ML estimates (not calculations).

Crystal  Space group  Theory  Remark  Predicted energy gap [eV]
LiMgAlSi<sub>3</sub>As<sub>6</sub>  P2<sub>1</sub>, No. 4  ML-r²SCAN  -  1.5
monoclinic Ag2AlCl6  C2/c  ML-r2SCAN+rVV10  -  0.0
ErNiSb  F-43m, No. 216  ML-r²SCAN  4f levels left out  0.4
Ti2SbTe  R-3m  ML-r²SCAN  -  0.0
Cs<sub>2</sub>MnTiSe<sub>4</sub>  Cm, No. 8  ML-r²SCAN  -  1.5
Ca<sub>2</sub>MnSeS<sub>2</sub>  Cmcm, No. 63  ML-r2SCAN+rVV10  -  2.1
CsPd<sub>9</sub>Ag<sub>6</sub>S<sub>2</sub>  P-3, No. 147  ML-r²SCAN  -  0.0
NaLiUO<sub>4</sub>  P31c, No. 159  ML-r²SCAN  -  2.2
Ti<sub>2</sub>CrMn<sub>5</sub>B<sub>2</sub>  P4/mbm, No. 127  ML-r²SCAN  -  0.0
Ni<sub>6</sub>Mo<sub>2</sub>Sb<sub>2</sub>O<sub>17</sub>  P-1, No. 2  ML-r2SCAN+U+rVV10  -  2.3
SrCuIn<sub>5</sub>  P2<sub>1</sub>/m, No. 11  ML-r²SCAN  -  0.0
Y2Pt4ZnCs  P4/mmm  ML-r²SCAN  -  0.0
La<sub>3</sub>CoIn  P6<sub>3</sub>/mmc, No. 194  ML-r²SCAN  -  0.0
Sr<sub>4</sub>RhSb<sub>3</sub>  Pmm2, No. 25  ML-r²SCAN  -  0.0
TiCo<sub>4</sub>Pt  F-43m, No. 216  ML-r²SCAN  -  0.0
TiLaIr14  P4/mmm  ML-r²SCAN  -  0.0